Machine-learning estimates, not calculations

Q: What does ML-HSE06 give for Ge on Si's site next to Mg on Si's site in Si2N2O (Cmc21) (remark: shallow levels aren't counted)?
A: The (+/0) charge transition level above the VBM is 0.51 eV.

Q: What does estimated HSE06 give for a Nb–vacancy defect pair (Nb$_\text{Zn}$–V$_\text{In}$) in indium gallium zinc oxide (InGaZnO$_4$) (P2/m) (ordered alloy) (remark: shallow levels aren't counted)?
A: The (2+/+) charge transition level above the VBM is 0.29 eV.